Surrogate-model predictions

1. 3C-silicon carbide, Be_Si-Fe_i complex: ML-estimated HSE06 hybrid DFT (remark: shallow levels aren't counted) transition level above valence band (+1/0) 0.75 eV
2. α-Al2O3 [R-3c], F on O's site next to interstitial Co: surrogate HSE06 hybrid DFT (remark: shallow levels aren't counted) transition level above valence band (+2/+1) 6.07 eV
3. monoclinic hafnium oxide, As_Hf-C_O complex: ML-predicted HSE06 hybrid DFT (remark: shallow levels aren't counted) transition level above valence band (-3/-5) 5.44 eV